Q: What does ML-r2SCAN meta-GGA give for V2Nb2BaO11(01-12) surface in R-3m?
A: The position of filled surface states above the valence band edge is 0.7 eV.

Q: What does ML-r2SCAN meta-GGA give for rubidium permanganate(210) surface in Pnma?
A: The position of filled surface states above the valence band edge is 0.24 eV.

Q: What does ML-r2SCAN+rVV10 give for Te2S(11-20) surface in R3m?
A: The position of filled surface states above the valence band edge is 0.18 eV.

Q: What does ML-r2SCAN meta-GGA give for beta-silver aluminum oxide(100) surface?
A: The position of filled surface states above the valence band edge is 0.45 eV.

Q: What does ML-r2SCAN meta-GGA give for the (100) surface of Li2Ca2SiTe in P21/c?
A: The position of filled surface states above the valence band edge is 0.13 eV.

Task: estimate the ML-r2SCAN meta-GGA result for calcium peroxide(101) surface in C2/c.
Answer: position of filled surface states above the valence band edge 0.32 eV

Task: estimate the ML-r2SCAN+U result for CuAlO5P(001) surface in P2_1/c.
Answer: position of filled surface states above the valence band edge 0.37 eV

Q: What does ML-r2SCAN meta-GGA give for Sn2RaO5(001) surface in P-1?
A: The position of filled surface states above the valence band edge is 0.39 eV.

Q: What does ML-r2SCAN meta-GGA give for the (100) surface of YAuO3 in Pbcm?
A: The position of filled surface states above the valence band edge is 0.37 eV.

Q: What does ML-r2SCAN meta-GGA give for lanthanum vanadate(112) surface in Cmcm?
A: The position of filled surface states above the valence band edge is 0.44 eV.

Task: estimate the ML-r2SCAN+rVV10 result for CaSr5Te6(010) surface in C2/m.
Answer: position of filled surface states above the valence band edge 0.42 eV

Q: What does ML-r2SCAN meta-GGA give for Zn4MgAs8(110) surface in Pca2_1?
A: The position of filled surface states above the valence band edge is 0.21 eV.

Q: What does ML-r2SCAN+U give for CrCaCl6(01-12) surface in R-3?
A: The position of filled surface states above the valence band edge is 0.16 eV.

Q: What does ML-r2SCAN+rVV10 give for FeTlS2(111) surface in C2/m?
A: The position of filled surface states above the valence band edge is 0.18 eV.

Q: What does ML-r2SCAN meta-GGA give for the (001) surface of MgSiSbP in Cc?
A: The position of filled surface states above the valence band edge is 0.33 eV.

Q: What does ML-r2SCAN meta-GGA give for Ru2ON2(100) surface in Cmc2_1?
A: The position of filled surface states above the valence band edge is 0.20 eV.